ML-r²SCAN+rVV10 with HSE06 band edges gives Pnnm OsAs2(010) on I-42d CuAlTe2(110) a valence band step from CuAlTe₂ to OsAs₂ of -0.4 eV.
ML-DFT-HSE06 gives a missing Sb atom in rhombohedral AlInSb₂ (space group No. 160) (remark: further charges may be stable) a donor level (+1/0) above E_v of 0.3 eV.